Al3 As4 B3 Li1 Na1 Se4 (P-1), Se_As, in the growth environment that most promotes this defect
functional: ML-r2SCAN with HSE06 band edges
remark: further charges may be stable
formation energy with Fermi level at valence band top (charge 0): 1.78 eV

Ba3 Cu2 S9 Si2 Zn1 (P-1), Zn_Cu, in the growth environment that most promotes this defect
functional: ML-r2SCAN with HSE06 band edges
remark: further charges may be stable
formation energy with Fermi level at valence band top (charge 0): 1.85 eV

Au1 Cs1 Pb2 Rb2 Sn2 (Pmmn), Ga_Sn, in the growth environment that most promotes this defect
functional: ML-r2SCAN+rVV10 with HSE06 band edges
remark: further charges may be stable
formation energy with Fermi level at valence band top (charge 0): 0.59 eV

Cu2 S3 Ti1 (C2/m), Va_S, in the growth environment that most promotes this defect
functional: ML-r2SCAN with HSE06 band edges
remark: further charges may be stable
formation energy with Fermi level at valence band top (charge 0): 2.26 eV